Surrogate-model predictions for materials that may not exist (not simulated directly).

We ran ML-HSE06 + SOC on the Cd₀.₆₂₅Zn₀.₃₇₅Se/AlSb₀.₅₆₂₅As₀.₄₃₇₅ heterojunction, (001) orientation, at the in-plane lattice constant of GaSb (remark: this method failed a lab check) and found that its valence band lineup (Zn₀.₃₇₅Cd₀.₆₂₅Se measured from AlAs₀.₄₃₇₅Sb₀.₅₆₂₅) is -0.90 eV. When the tetragonal Ca₄Sb₂O (001)/tetragonal AgAlSe₂ (101) heterojunction is calculated with ML-r²SCAN+rVV10 with HSE06 band edges, the valence band lineup (Ca₄Sb₂O measured from AgAlSe₂) is 1.35 eV. We ran ML-DFT (r2SCAN) on the (001) surface of Ca₃AsSb (Pnma) (from the bulk band edges) and found that its ionisation energy is 2.90 eV. We ran ML-hybrid DFT (HSE06) on amorphous Ba₃₁S₁₅Si₂₅Y₂₉ (remark: a learned potential made the glass) and found that its predicted band gap excluding tail states is 2.48 eV. When the (011̄2) surface of KGaC₂O₆ (R3̄) is calculated with ML-DFT (r2SCAN), the ionisation energy is 6.97 eV. When iron iridium oxide (Fe₃IrO₆) (R3̄) is calculated with ML-hybrid DFT (HSE06), the clamped-ion dielectric permittivity ε(∞) is 7.07. We ran an ML model of the study of adsorption in HSE06 (starting from r²SCAN's structures) on the (120) surface of Mg₃PON₃ (Pmn2₁) and found that its Ead of F using HSE06 is -0.68 eV. When the (110) surface of CrSnSbO6 (P42nm) is calculated with ML-r²SCAN+U, the ionisation energy is 6.66 eV. We ran ML-r²SCAN+rVV10 with HSE06 band edges on a cubic LaMg (100) contact on trigonal Te (101̄0) (remark: this method failed a lab check) and found that its φBn is 0.36 eV. When CdCu₂GeS₄ (Pmn2₁) is calculated with ML-DFT (r2SCAN), the bulk modulus K is 76 GPa. We ran ML-r²SCAN+rVV10 on indium tin selenide (InSnSe₃) (P3̄1m) and found that its CBM effective mass is 0.153 m_e. When C₈H₂₀Cl₄N₂Pb (P2₁/c) is calculated with ML-r²SCAN+rVV10, the shear modulus G is 6.6 GPa. When lutetium osmium boride (LuOsB₂) (Pnma) is calculated with ML-DFT (r2SCAN), the shear modulus G is 145 GPa. We ran ML-r²SCAN+rVV10 on InAl2Sb3 (Imm2) (temperature: 300) and found that its direction-averaged phonon thermal conductivity of the isotopically pure crystal at 300 K from the Boltzmann transport equation with r2SCAN is 18.6 W/m-K. We ran ML-DFT (PBEsol) on ZrBi₂O₄Se (P4/mmm) and found that its E_form is -1.90 eV atom⁻¹. We ran ML-DFT (r2SCAN) on a neutral O vacancy in Sm9Sb5O5 (P4/n) (O-rich) and found that its formation energy E_f is 6.44 eV.